According to ML-r2SCAN meta-GGA, Sr2CuF6 (space group Cmce, no. 64) has a zero-point vibrational energy of 43.8 meV per atom.